formula, method, remark, conduction band offset Ec(second layer) − Ec(first layer) [eV]
Al0.875Ga0.125As0.8125P0.1875/AlAs0.375P0.625 heterojunction on a (001) InP substrate, ML-HSE06 with spin–orbit coupling, this method failed a lab check, -0.19
Al0.875Ga0.125As0.0625Sb0.9375/In0.4375Ga0.5625Sb on GaSb(110), ML-HSE06 with spin–orbit coupling, this method failed a lab check, -0.50
In0.4375Ga0.5625As0.0625P0.9375/Al0.9375Ga0.0625As0.3125P0.6875 heterojunction on a (001) GaAs substrate, ML-HSE06 with spin–orbit coupling, this method failed a lab check, -0.32
In0.6875Ga0.3125As0.3125P0.6875/In0.5Al0.5As on AlAs0.875Sb0.125(001), ML-HSE06 with spin–orbit coupling, this method failed a lab check, 0.31
Al0.25Ga0.75N/Mg0.3125Cd0.25Zn0.4375O heterojunction on a (0001) ZnO substrate, ML-HSE06 with spin–orbit coupling, this method failed a lab check, -0.77
CdSe/Hg0.375Cd0.625S0.25Te0.75 heterojunction on a (001) CdTe substrate, ML-HSE06 with spin–orbit coupling, this method failed a lab check, -0.09
In0.4375Ga0.5625As/GaAs heterojunction on a (110) GaAs substrate, ML-HSE06 with spin–orbit coupling, this method failed a lab check, 0.27
ZnTe/CdS0.25Se0.625Te0.125 heterojunction on a (110) AlAs substrate, ML-HSE06 with spin–orbit coupling, this method failed a lab check, -1.11